Crystal & Space group & Functional & Result \\
\hline
Sc8Ir & I4/mmm & ML-r2SCAN meta-GGA & P-wave velocity V$_P$ 4.7 km/s \\
Ba$_2$InCrTe$_5$ & Cmc2$_1$ & ML-r2SCAN+rVV10 shifted to the HSE06 gap & predicted absorption onset relative to the band gap 0.26 eV \\